| compound | symmetry | system | theory | remark | result |
|---|---|---|---|---|---|
| Mg3Zr4Cr2Si3 | Pnma, #62 | - | ML-r²SCAN | - | plasma frequency 1.60 eV |
| Cs3Br4F2 | I4/mmm, #139 | - | ML-HSE | - | predicted energy gap 2.40 eV |
| ThMn12Co3Rh | P42/mnm, #136 | - | ML-r²SCAN | - | ρ(300 K) 88 micro-ohm cm |
| CsIn(CO3)2 | R-3, #148 | - | ML-r²SCANh | - | ε_inf 2.58 |
| AuPb2 on CdSe(0001) | - | - | ML-r²SCAN | - | interface energy E_int 0.24 J m-2 |
| a-SiO2/a-HfO2 (oxide layer: 50% Al + 50% Rb) | - | - | ML-r²SCAN | a learned potential made the glass; this method failed a lab check; the HfO2 is largely crystalline | threshold voltage shift -1.023 V |
| WO3 | R-3c, #167 | (21-31) surface plane | ML-r²SCAN+rVV10 | - | IP 8.15 eV |
| ScSb2 | P6222, #180 | (10-10) surface plane | ML-r²SCAN | - | electron work function 4.14 eV |